Estimated by a model fitted to DFT

Task: estimate the ML-estimated hybrid DFT (HSE06) result for a nearest-neighbor Au_Si–K_i pair in diamond cubic Si in Fd-3m.
Answer: binding energy (positive means attraction) for (Au_Si-K_i)[−] from Au_Si[−] + K_i[+] + e⁻ 1.02 eV

Q: What does ML-estimated hybrid DFT (HSE06) give for diffusion of interstitial S in AlN in P63mc (wurtzite, q = +2)?
A: The migration barrier is 1.75 eV.

Q: What does ML-hybrid DFT (HSE06) give for Ge on Ce's site next to Ti on Ce's site in ceria (CeO2)?
A: The binding energy (positive means attraction) for (Ge_Ce-Ti_Ce)[+] from Ge_Ce[0] + Ti_Ce[+] is 0.53 eV.

Task: estimate the ML-estimated hybrid DFT (HSE06) result for a nearest-neighbor Cl_O–Mg_Ge pair in hexagonal GeO2.
Answer: binding energy (positive means attraction) for (Cl_O-Mg_Ge)[0] from Cl_O[+] + Mg_Ge[−] 2.01 eV

Task: estimate the surrogate hybrid DFT (HSE06) result for a nearest-neighbor Sb_Ga–Zr_Ga pair in wurtzite GaN in P63mc.
Answer: binding energy (positive means attraction) for (Sb_Ga-Zr_Ga)[3+] from Sb_Ga[2+] + Zr_Ga[+] -0.84 eV

Task: estimate the surrogate hybrid DFT (HSE06) result for a nearest-neighbor Hf_Si–Zr_Si pair in sinoite (Si2N2O) (remark: shallow levels aren't counted).
Answer: (−/0) CTL above the VBM 5.33 eV

Task: estimate the estimated hybrid DFT (HSE06) result for I on Te's site next to Sn on Cd's site in zinc-blende CdTe in F-43m.
Answer: binding energy (positive means attraction) for (I_Te-Sn_Cd)[+] from I_Te[+] + Sn_Cd[0] 0.41 eV

Task: estimate the estimated hybrid DFT (HSE06) result for a nearest-neighbor Sn_Al–Zr_Al pair in α-Al2O3 in R-3c.
Answer: binding energy (positive means attraction) for neutral defects 2.07 eV

Task: estimate the estimated hybrid DFT (HSE06) result for Be on Ga's site next to Nb on In's site in CuAu-I ordered InGaAs2 in P-4m2 (an ordered alloy).
Answer: binding energy (positive means attraction) for neutral defects 0.49 eV

Task: estimate the ML-predicted hybrid DFT (HSE06) result for a nearest-neighbor N_C–O_C pair in cubic diamond (C).
Answer: binding energy (positive means attraction) for Fermi level in the middle of the gap 2.95 eV

Task: estimate the ML-hybrid DFT (HSE06) result for a nearest-neighbor Si_Zn–C_i pair in zinc-blende ZnSe in F-43m (remark: shallow levels aren't counted).
Answer: (0/+) CTL above the VBM 1.99 eV

Q: What does ML-hybrid DFT (HSE06) give for a nearest-neighbor Cu_Zn–Cu_i pair in wurtzite ZnO?
A: The binding energy (positive means attraction) for Fermi level at the valence band maximum is 0.24 eV.

Q: What does ML-estimated hybrid DFT (HSE06) give for Cu on Hf's site next to Sn on Hf's site in monoclinic HfO2 in P21/c?
A: The binding energy (positive means attraction) for (Cu_Hf-Sn_Hf)[5−] from Cu_Hf[3−] + Sn_Hf[2−] is -0.67 eV.

Task: estimate the ML-hybrid DFT (HSE06) result for a nearest-neighbor Ti_La–V_La pair in hexagonal La2O3 in P-3m1 (remark: shallow levels aren't counted).
Answer: (3−/2−) CTL above the VBM 4.21 eV

Task: estimate the ML-hybrid DFT (HSE06) result for a nearest-neighbor Ge_Sn–Cr_i pair in rutile SnO2.
Answer: binding energy (positive means attraction) for (Ge_Sn-Cr_i)[3+] from Ge_Sn[0] + Cr_i[3+] 0.44 eV

Q: What does ML-predicted hybrid DFT (HSE06) give for a complex of substitutional Sn on the Ga site and vanadium in an interstitial position in monoclinic Ga2O3 (remark: shallow levels aren't counted)?
A: The (2+/3+) CTL above the VBM is 2.77 eV.